## Al₀.₅₆₂₅Ga₀.₄₃₇₅As₀.₅Sb₀.₅/GaAsSb (Sb fraction 0.9375) heterojunction (substrate: InP(001))
ML-HSE06 + spin-orbit coupling results
remark: this method failed a lab check
valence band offset (Al₀.₅₆₂₅Ga₀.₄₃₇₅As₀.₅Sb₀.₅ relative to GaAs₀.₀₆₂₅Sb₀.₉₃₇₅): -0.69 eV

## (001) Ca₂CuSi₂O₇ surface (P-42₁m, tetragonal)
ML-r2SCAN meta-GGA results
surface formation energy: 1.00 J m-2

## Ti₃Pd₂ (I4/mmm, tetragonal)
ML-r2SCAN meta-GGA results
estimated VBM–CBM gap: 0.00 eV

## Bi₂Ir₃PdGa₄ (P-4m2, tetragonal)
ML-r2SCAN meta-GGA results
ωp: 4.24 eV